Estimates for ideal, clean interfaces

Pnnm CrB4(100) on Fd-3m ZnAl2O4(100) by surrogate r2SCAN+rVV10 (remark: this method failed a lab check: work of separation) -> work of separation 3.7 J m-2
Pt(001) on Mo2C(110) (ζ-Fe2N structure) by surrogate r2SCAN+rVV10 (remark: this method has passed no lab check, and failed one on pairs that react) -> work of separation 4.7 J m-2
Fm-3m ScAs(100) on Cmc21 Bi2SiO5(100) by surrogate r2SCAN+rVV10 (remark: this method failed a lab check: work of separation) -> work of separation 1.7 J m-2
film of PtSe2 (0001) on TiSb2 (110) by surrogate r2SCAN+rVV10 -> work of separation 0.7 J m-2
film of ZnSiAs2 (100) on K2MgH4 (001) by surrogate r2SCAN+rVV10 -> work of separation 0.5 J m-2
Fm-3m GeTe(110) on I4/mmm XeF2(101) by surrogate r2SCAN+rVV10 -> work of separation 0.3 J m-2
film of Bi3Se4 (0001) on TiC (100) by surrogate r2SCAN+rVV10 -> work of separation 0.4 J m-2
film of Nb3B4 (001) on Cu3TaTe4 (110) by surrogate r2SCAN+rVV10 (remark: this method failed a lab check: work of separation) -> work of separation 2.2 J m-2
film of PtGeSe (010) on Sr3As4 (110) by surrogate r2SCAN+rVV10 -> work of separation 1 J m-2
film of HoS (100) on GaSb (100) by surrogate r2SCAN+rVV10 (remark: this method failed a lab check: work of separation) -> work of separation 1.1 J m-2
film of TbZn (111) on HfSe2 (0001) by surrogate r2SCAN+rVV10 (remark: this method failed a lab check: work of separation) -> work of separation 1.7 J m-2
Fddd TiGe2(111) on I4/mmm Gd2BiO2(101) by surrogate r2SCAN+rVV10 -> work of separation 1.2 J m-2
Pnma NiSi(111) on Cmc21 MoP2(021) by surrogate r2SCAN+rVV10 -> work of separation 2.7 J m-2
Fe (110) bonded to rhombohedral oxyfluoride-type YOF (0001) by surrogate r2SCAN+rVV10 (remark: this method failed a lab check: a work of adhesion's change between two substrates) -> work of separation 0.6 J m-2
film of TiTc (110) on BaZnOS (010) by surrogate r2SCAN+rVV10 (remark: this method failed a lab check: work of separation) -> work of separation 1.4 J m-2
film of Li (110) on Ta2Ni (110) by surrogate r2SCAN+rVV10 -> work of separation 2.3 J m-2
film of ScPt3 (111) on ScAl3 (100) by surrogate r2SCAN+rVV10 -> work of separation 4 J m-2
film of NaF (100) on Ba2HfS4 (001) by surrogate r2SCAN+rVV10 -> work of separation 0.4 J m-2
P63/mmc VP(10-10) on P-3m1 CaMg2N2(10-11) by surrogate r2SCAN+rVV10 (remark: this method failed a lab check: work of separation) -> work of separation 0.8 J m-2
P-6m2 WC(10-10) on Pm-3n V3Si(100) by surrogate r2SCAN+rVV10 -> work of separation 5.3 J m-2
film of Al (111) on Zr5Ge3 (0001) by surrogate r2SCAN+rVV10 -> work of separation 3 J m-2
film of CuSe2 (010) on SnS2 (0001) by surrogate r2SCAN+rVV10 (remark: this method failed a lab check: work of separation) -> work of separation 0.2 J m-2
film of Ta5N6 (0001) on ScS (100) by surrogate r2SCAN+rVV10 -> work of separation 1.5 J m-2
film of LaNi2 (111) on ErMg (100) by surrogate r2SCAN+rVV10 -> work of separation 2.4 J m-2